Estimates, from a fitted model

Columns: ML-estimated ionization energy [electron volts]; ML-estimated Debye temperature [kelvins]; ML-estimated volume per atom [Å³/atom]; ML-estimated static dielectric constant; ML-estimated modulus of compression [GPa]
CF6OSnCl1.8Br1.2: 8.97, 155, 19.3, 4.6, 10
Tl1.8Rb1.2Sb2I9: 5.82, 104, 43, 20, 12
ZrTe0.1Se1.9 [#164]: 5.99, 220, 25, 40, 36
I10 K3 S1 Sb3: 5.75, 118, 41, 20, 13
Ba2Zn2CrF12: 7.80, 308, 13.5, 9, 52
F [#194]: 11.65, 156, 15.1, 2.9, 3.9
As0.75P0.25: 5.00, 244, 21, 18, 34
AgH: 5.36, 233, 11.3, 17, 55